Output of a DFT surrogate for materials that may not exist (not calculations)

We ran ML-r²SCAN+rVV10 on a learned potential's paths on Cd vacancy (V_Cd) diffusion in cadmium(II) selenide (space group P6_3mc, no. 186) (ion charge: 2, path: the easiest) and found that its activation barrier for hopping is 0.79 eV.
When Be_i diffusion in beryllium monosulfide (space group P6_3mc, no. 186) (ion charge: 2, path: the easiest) is calculated with ML-r²SCAN+rVV10 on a learned potential's paths, the activation barrier for hopping is 0.59 eV.
When Sn vacancy (V_Sn) diffusion in Ba1 Ga2 Sn2 (space group I4/mmm, no. 139) (path: the easiest) is calculated with ML-r²SCAN on a learned potential's paths, the activation barrier for hopping is 0.44 eV.
We ran ML-r²SCAN on a learned potential's paths on Sb vacancy (V_Sb) diffusion in Al1 Sb8 Sc7 (space group Fm-3m, no. 225) (path: the easiest) and found that its activation barrier for hopping is 1.91 eV.